Within ML-r2SCAN meta-GGA, SeOC (I212121) (remark: without LO-TO splitting) is found to have a highest phonon wavenumber at q = 0 (without LO–TO splitting) of 1863 cm^-1.
Within ML-HSE06 hybrid DFT, NaY(IO3)4 (Cc) is found to have an estimated bandgap energy of 4.9 eV.